Machine-learning estimates, not calculations

| compound | functional | remark | work of separation [J/m²] |
|---|---|---|---|
| Pm-3m Ti3AlC(110) on Fm-3m HoTe(100) | ML-r²SCAN+rVV10 | - | 2.28 |
| NiAl(110)/cubic perovskite-type KMgF$_3$(110) | ML-r²SCAN+rVV10 | this method failed a lab check: a work of adhesion's change between two substrates | 0.55 |